{"compound": "Y2Te2S", "space_group": "C2/m", "system": "carriers: electrons", "method": "ML-HSE06 with spin-orbit coupling where it matters, over all directions", "conduction-band effective mass [m_0]": 0.48}